Machine-learning estimates, not calculations

## zinc-blende ZnSe (F-43m), lithium on the zinc site next to substitutional phosphorus on the selenium sublattice
estimated HSE06 results
remark: shallow levels aren't counted
0/-1 transition level relative to the CBM (downward): 1.63 eV

## sapphire (Al2O3), first-neighbour pair formed by substitutional P on the O site and the Al monovacancy
estimated HSE06 results
remark: shallow levels aren't counted
charge transition level (-3/-4) below the conduction band minimum: 3.02 eV